Machine-learning estimates, not calculations

tetragonal RuO2(100)/cubic Xe(100) junction
functional: ML-estimated r2SCAN+rVV10
remark: this method failed a lab check: work of separation
work of separation: 0.21 J/m²

P2/c NiWO4(120) on P-3m1 Ba5Nb4O15(0001)
functional: ML-estimated r2SCAN+rVV10
work of separation: 1.08 J/m²

I4/mmm ZrH2(112) on Aea2 Si2CN4(100)
functional: ML-estimated r2SCAN+rVV10
remark: this method failed a lab check: work of separation
work of separation: 2.03 J/m²

cubic Pb(100)/tetragonal Gd2BiO2(001) junction
functional: ML-estimated r2SCAN+rVV10
work of separation: 1.47 J/m²

Fm-3m La(100) on P4/mmm BaNb4O6(001)
functional: ML-estimated r2SCAN+rVV10
work of separation: 2.48 J/m²

cubic YbPd(110)/rhombohedral RbErO2(0001) junction
functional: ML-estimated r2SCAN+rVV10
remark: this method failed a lab check: work of separation
work of separation: 0.32 J/m²

cubic Al(111)/orthorhombic TiGe2(010) junction
functional: ML-estimated r2SCAN+rVV10
work of separation: 2.09 J/m²

cubic Yb(111)/monoclinic MoO2(10-1) junction
functional: ML-estimated r2SCAN+rVV10
work of separation: 2.63 J/m²